Predictions of a model fitted to DFT for known or invented materials (not simulated directly).

ML-r2SCAN+U predicts that Sr2Fe2Ni2Bi6O19 (space group Imm2) has a plasma frequency of 1.06 eV.

ML-r2SCAN+rVV10 predicts that a dilute Ga solute in P (space group Cmce) has a heat of solution from its element of 0.54 eV.